Surrogate-model predictions for possibly hypothetical materials.

RbScF4 in Ima2, (101) facet by ML-DFT (r2SCAN) → ionization energy 7.92 eV
AlP3O9 in Cc, (010) facet by ML-DFT (r2SCAN) → ionization energy 8.61 eV